{"compound": "monoclinic YAlSe3", "space_group": "P21/c, #14", "method": "ML-HSE06", "estimated energy band gap [eV]": 2.71}
{"compound": "orthorhombic Ir7H11LaN10O6", "space_group": "I212121, #24", "method": "ML-HSE06", "estimated energy band gap [eV]": 0.00}